Machine-learning estimates, not calculations

surrogate r²SCAN+rVV10 predicts that P63/mmc Hf(10-10) on Pbca HfO2(001) (remark: this method failed a lab check: work of separation) has a work of separation of 2.76 J/m².
surrogate r²SCAN+rVV10 gives trigonal Ag₂BaS₂(0001) on top of cubic SrO(100) a work of separation of 0.91 J/m².
surrogate r²SCAN+rVV10 predicts that P4/mmm TiAlN2(001) [rock salt (100)] on Pa-3 MgSe2(100) (remark: this method failed a lab check: work of separation) has a work of separation of 1.45 J/m².
surrogate r²SCAN+rVV10 gives rhombohedral NaInS₂(10-11) on top of tetragonal Bi₂O₂Se(101) a work of separation of 0.63 J/m².
surrogate r²SCAN+rVV10 gives cubic RbAu(110) on top of cubic SrTiO₃(110) a work of separation of 0.88 J/m².
surrogate r²SCAN+rVV10 gives C15 ZrW₂(110) on top of cubic GaP(100) (remark: this method failed a lab check: work of separation) a work of separation of 4.49 J/m².
surrogate r²SCAN+rVV10 gives I4/mcm RbN3(101) on Immm LiC(101) a work of separation of 0.4 J/m².
surrogate r²SCAN+rVV10 gives Im-3m Mo(110) on I4/mcm Hf2Ge(101) a work of separation of 4.45 J/m².
surrogate r²SCAN+rVV10 predicts that the CuZn(110)/VSi-terminated A15-type V₃Si(001) interface (remark: this method has passed no lab check, and failed one on pairs that react) has a work of separation of 3.57 J/m².
surrogate r²SCAN+rVV10 predicts that cubic ScAs(100) on top of orthorhombic Ru₅Si₃(010) has a work of separation of 2.5 J/m².
surrogate r²SCAN+rVV10 gives tetragonal CuAu(001) on top of rhombohedral NaInSe₂(01-12) (remark: this method failed a lab check: work of separation) a work of separation of 1.24 J/m².
surrogate r²SCAN+rVV10 predicts that MoSi2-type OsAl₂(101) on top of rhombohedral B₆As(10-11) has a work of separation of 3.43 J/m².
surrogate r²SCAN+rVV10 gives hexagonal Mg(0001) on top of hexagonal GaN(0001)A (remark: this method failed a lab check: work of separation) a work of separation of 2.67 J/m².
surrogate r²SCAN+rVV10 predicts that tetragonal Ga₂AsP(112) [zincblende (110)] on top of cubic Si(100) has a work of separation of 1.7 J/m².
surrogate r²SCAN+rVV10 gives rhombohedral As(0001) on top of cubic NbC(100) a work of separation of 0.91 J/m².
surrogate r²SCAN+rVV10 gives Fm-3m Pt(111) on I-4 ZnGa2Se4(100) (remark: this method failed a lab check: work of separation) a work of separation of 1.56 J/m².